# Surrogate-model predictions

We ran ML-r2SCAN+rVV10 with HSE06 band edges on Mg on Y's site in YBiSe3 (P21/m) (remark: further charges may be stable) and found that its acceptor level (0/-) above E_v is 0.1 eV. We ran ML-r2SCAN with HSE06 band edges on K on Ba's site in Ba4PtTi2O10 (Cmce) (remark: further charges may be stable) and found that its acceptor level (0/-) above E_v is 0.8 eV. We ran ML-HSE06 on As on Se's site in CdSe (P63mc) (remark: further charges may be stable) and found that its acceptor level (0/-) above E_v is 0.7 eV. When the Se vacancy (V_{Se}) in HgS2Sc2Se2 (No. 166) is calculated with ML-r2SCAN+rVV10 with HSE06 band edges (remark: further charges may be stable), the acceptor level (0/-) above E_v is 1.5 eV. When Co on the Ge site (Co_{Ge}) in Cu2GeS2Se2Zn (No. 31) is calculated with ML-r2SCAN with HSE06 band edges (remark: further charges may be stable), the acceptor level (0/-) above E_v is 0.4 eV. When Ru vacancy in RuTe (P213) is calculated with ML-r2SCAN with HSE06 band edges (remark: further charges may be stable), the acceptor level (0/-) above E_v is 0.1 eV. When N on S's site in AlPS4 (P-42c) is calculated with ML-r2SCAN+rVV10 with HSE06 band edges (remark: further charges may be stable), the acceptor level (0/-) above E_v is 1.2 eV. When N on the Se site (N_{Se}) in yttrium fluoroselenide (YSeF) (No. 11) is calculated with ML-r2SCAN with HSE06 band edges (remark: further charges may be stable), the acceptor level (0/-) above E_v is 0.7 eV. We ran ML-HSE06 on the Si vacancy (V_{Si}) in MgSc6Se14Si2 (No. 143) (remark: further charges may be stable) and found that its acceptor level (0/-) above E_v is 1.2 eV. When N on the O site (N_{O}) in magnesium orthogermanate (Mg2GeO4) (No. 227) is calculated with ML-HSE06 (remark: further charges may be stable), the acceptor level (0/-) above E_v is 3.1 eV. When F on the O site (F_{O}) in O2RbTm (No. 166) is calculated with ML-r2SCAN with HSE06 band edges (remark: further charges may be stable; 4f levels left out), the acceptor level (0/-) above E_v is 5.3 eV. We ran ML-HSE06 on C on N's site in Ca3HfZr2N6 (C2/m) (remark: further charges may be stable) and found that its acceptor level (0/-) above E_v is 0.6 eV. When the Be vacancy (V_{Be}) in BeIn2Se4 (No. 70) is calculated with ML-r2SCAN+rVV10 with HSE06 band edges (remark: further charges may be stable), the acceptor level (0/-) above E_v is 0.8 eV. When Sn on the Sb site (Sn_{Sb}) in Ca5Ga2Sb6 (No. 55) is calculated with ML-r2SCAN+rVV10 with HSE06 band edges (remark: further charges may be stable), the acceptor level (0/-) above E_v is 0.1 eV. We ran ML-HSE06 on Mg on the Cu site (Mg_{Cu}) in copper scandium oxide (CuScO2) (No. 166) (remark: further charges may be stable) and found that its acceptor level (0/-) above E_v is 2.9 eV. We ran ML-r2SCAN with HSE06 band edges on the F vacancy (V_{F}) in Au2F8Zn (No. 14) (remark: further charges may be stable) and found that its acceptor level (0/-) above E_v is 3.9 eV. We ran ML-r2SCAN with HSE06 band edges on Al on the Sn site (Al_{Sn}) in thoreaulite (O6SnTa2) (remark: further charges may be stable) and found that its acceptor level (0/-) above E_v is 2.7 eV. When N on the O site (N_{O}) in GeO6S2 (No. 14) is calculated with ML-DD-RSH-CAM (remark: further charges may be stable), the acceptor level (0/-) above E_v is 4.2 eV. We ran ML-HSE06 on Li on the Sr site (Li_{Sr}) in CuPSr (No. 194) (remark: further charges may be stable) and found that its acceptor level (0/-) above E_v is 0.0 eV. We ran ML-r2SCAN+rVV10 with HSE06 band edges on the Te vacancy (V_{Te}) in AsGeTe3Tl (No. 60) (remark: further charges may be stable) and found that its acceptor level (0/-) above E_v is 0.5 eV. We ran ML-HSE06 on Sb on the Ge site (Sb_{Ge}) in Ag2GeMgS4 (No. 82) (remark: further charges may be stable) and found that its acceptor level (0/-) above E_v is 1.8 eV. When Zr on the Hf site (Zr_{Hf}) in HfMgN2 (No. 33) is calculated with ML-r2SCAN with HSE06 band edges (remark: further charges may be stable), the acceptor level (0/-) above E_v is 4.2 eV. We ran ML-r2SCAN with HSE06 band edges on Si on B's site in Al2Sn(BO3)2F2 (I41/amd) (remark: further charges may be stable) and found that its acceptor level (0/-) above E_v is 3.1 eV. When antisite Pb on the Ba sublattice (Pb_{Ba}) in BaO9PbSi3 (No. 188) is calculated with ML-HSE06 (remark: further charges may be stable), the acceptor level (0/-) above E_v is 4.0 eV. We ran ML-r2SCAN+rVV10 with HSE06 band edges on a Cd interstitial (Cd_{i}) in CdK6P2Te (No. 166) (remark: further charges may be stable) and found that its acceptor level (0/-) above E_v is 1.8 eV. When N on the O site (N_{O}) in Al2MgO7Sb2 (No. 155) is calculated with ML-HSE06 (remark: further charges may be stable), the acceptor level (0/-) above E_v is 2.0 eV. We ran ML-DD-RSH-CAM on N on the O site (N_{O}) in AlMoNbO7 (No. 8) (remark: further charges may be stable) and found that its acceptor level (0/-) above E_v is 2.6 eV. When Cr on the Ca site (Cr_{Ca}) in Ca2N2Zn (No. 139) is calculated with ML-HSE06 (remark: further charges may be stable), the acceptor level (0/-) above E_v is 1.4 eV. When Cl on the O site (Cl_{O}) in O6P2Pt (No. 53) is calculated with ML-HSE06 (remark: further charges may be stable), the acceptor level (0/-) above E_v is 2.4 eV. We ran ML-HSE06 on antisite Ag on the Cd sublattice (Ag_{Cd}) in AgCdGaSe3 (No. 8) (remark: further charges may be stable) and found that its acceptor level (0/-) above E_v is 0.1 eV. We ran ML-HSE06 on Mg on Ga's site in InGaAs2 (I-42d) (remark: further charges may be stable) and found that its acceptor level (0/-) above E_v is 0.0 eV. When the Zr vacancy (V_{Zr}) in MgN2Zr (No. 33) is calculated with ML-r2SCAN with HSE06 band edges (remark: further charges may be stable), the acceptor level (0/-) above E_v is 2.2 eV.